These calculated values have been blurred a little, so none is exact.

We report the approximate r²SCAN+rVV10 work of separation for tetragonal MoO₂ (101) on top of CsCl-type YAg (110) as 2.67 J m⁻².
Entry for interstitial Si diffusion in bulk 2H-MoS₂ (#194, charge state 0): approximate r2SCAN migration barrier in the (0 0 1) plane = 0.9 eV.
With the approximate HSE06 functional, the association energy (neutral pair from neutral constituents, energy released on pairing) for O on N's site next to P on N's site in wurtzite GaN (P63mc) works out to about 0.2 eV.
What does approximate r2SCAN give for the (0/−1) thermodynamic transition level above the valence band edge of a W-for-Mo substitution neighboring a N-for-S substitution (W_Mo–N_S) in 2H-MoS₂? about -0.33 eV.
Result for the LaOI/HfSe₃ vdW heterojunction (remark: this method failed a lab check: barrier for holes), approximate r²SCAN+rVV10 with HSE06 band edges level, valence band step from the top layer to the bottom layer: about 1.24 eV.
When the MgSe₀.₃₇₅S₀.₆₂₅/CdSe₀.₀₆₂₅S₀.₉₃₇₅ interface, (110) orientation, at the in-plane lattice constant of InP is treated with approximate HSE06 + spin-orbit coupling, the valence band step from the second layer to the first layer is -0.26 eV.
What does approximate r2SCAN give for the impurity segregation energy (interface minus bulk Si₀.₅Ge₀.₅) of Pb in place of Ge or Si at the interface of Si0.5Ge0.5 on Si(110) (0.6×10¹⁴ per cm²) (remark: the alloy is an ordered stand-in)? -0.07 eV.
Within the approximate r²SCAN+rVV10 with HSE06 band edges approximation, the conduction band step from the substrate to the film for orthorhombic perovskite GdGaO₃ (100) on top of antifluorite Na₂Te (110) (remark: 4f levels left out) takes the value 0.89 eV.
Using approximate r2SCAN, we find that the ΔEm for 3D migration for Pt-vacancy-assisted migration of Pt-site Al in Pt is 1.63 eV.
Based on approximate r²SCAN+rVV10, the unrelaxed work of separation W_sep for single-layer BiOI in contact with Ni (100) is estimated at about 0.50 J m⁻².
Note on a vacant Al site neighboring a B-for-Al substitution (Va_Al–B_Al) in AlN (remark: B_Al–v_Al can rearrange into a lower defect; v_Al can rearrange into a lower defect): association energy (B_Al⁰ + Va_Al⁻³ -> (B_Al-Va_Al)⁻³, energy released on pairing) with approximate PBE0 is about 0.2 eV.
For interfacial H_i in Si₀.₅Ge₀.₅/Si(110) (sheet concentration of 1.19×10¹⁴ atoms/cm²) (remark: the alloy is an ordered stand-in), the segregation energy from bulk Si at the approximate r2SCAN level of theory is about 0.06 eV.
